Estimates for ideal, clean interfaces

Task: estimate the ML-estimated r²SCAN+rVV10 result for rhombohedral Ca$_2$PI(0001) with an orthorhombic YSi(010) overlayer (remark: this method failed a lab check: work of separation).
Answer: work of separation per unit area 0.51 J/m^2

Task: estimate the ML-estimated r²SCAN+rVV10 result for Im-3m V(100) on Fm-3m Fe3Si(100).
Answer: work of separation per unit area 5.01 J/m^2

Task: estimate the ML-estimated r²SCAN+rVV10 result for rhombohedral Ti$_8$C$_5$(01$\bar{1}$2) with a rutile IrO$_2$(110) overlayer.
Answer: work of separation per unit area 5.16 J/m^2

Task: estimate the ML-estimated r²SCAN+rVV10 result for rhombohedral NaNO$_3$(0001) with an orthorhombic Ni$_3$B(010) overlayer (remark: this method failed a lab check: work of separation).
Answer: work of separation per unit area 0.87 J/m^2

Q: What does ML-estimated r²SCAN+rVV10 give for trigonal SrMg$_2$N$_2$(0001) with a cubic CsBr(100) overlayer?
A: The work of separation per unit area is 0.25 J/m^2.

Task: estimate the ML-estimated r²SCAN+rVV10 result for δ-Ni$_2$Si(001) with an orthorhombic HfSi$_2$(010) overlayer.
Answer: work of separation per unit area 4.32 J/m^2

Q: What does ML-estimated r²SCAN+rVV10 give for tetragonal MnAl(001) with a hexagonal Nb$_3$Se$_4$(10$\bar{1}$0) overlayer?
A: The work of separation per unit area is 1.79 J/m^2.

Q: What does ML-estimated r²SCAN+rVV10 give for the Mg(0001)–Li$_2$SiO$_3$(100) interface (remark: this method failed a lab check: a work of adhesion's change between two substrates)?
A: The interface separation energy is 0.46 J/m^2.

Task: estimate the ML-estimated r²SCAN+rVV10 result for P6/mmm ZrB2(10-11) on Fd-3m LaRu2(110).
Answer: work of separation per unit area 4 J/m^2

Q: What does ML-estimated r²SCAN+rVV10 give for Fm-3m DyH2(110) on P42/mnm TiO2(110) (remark: this method failed a lab check: work of separation)?
A: The work of separation per unit area is 1.88 J/m^2.

Q: What does ML-estimated r²SCAN+rVV10 give for trigonal SiO$_2$(10$\bar{1}$0) with a bcc V(110) overlayer (remark: this method failed a lab check: work of separation)?
A: The work of separation per unit area is 3.65 J/m^2.

Q: What does ML-estimated r²SCAN+rVV10 give for Fm-3m Pb(100) on Cmcm Nb2B3(010)?
A: The work of separation per unit area is 2.44 J/m^2.

Q: What does ML-estimated r²SCAN+rVV10 give for P63mc BeO(10-10) on Immm Na2PtO2(011)?
A: The work of separation per unit area is 0.73 J/m^2.

Q: What does ML-estimated r²SCAN+rVV10 give for Pt(001) on CaWO4(001) (scheelite structure) (remark: this method failed a lab check: a work of adhesion's change between two substrates)?
A: The interface separation energy is 0.76 J/m^2.

Task: estimate the ML-estimated r²SCAN+rVV10 result for P41212 Ti5Si4(001) on Fm-3m TaN(100).
Answer: work of separation per unit area 2.91 J/m^2

Q: What does ML-estimated r²SCAN+rVV10 give for the Pt(001)–LiGaO$_2$(010) interface (remark: this method failed a lab check: a work of adhesion's change between two substrates)?
A: The interface separation energy is 1.69 J/m^2.